Neural-network predictions for materials that may not exist:

[ML-r²SCAN] Ti3N2Pb (P63/mmc): enthalpy of formation = -1.27 eV per atom
[ML-r²SCAN] Y2MnIrGa (R3): enthalpy of formation = -0.65 eV per atom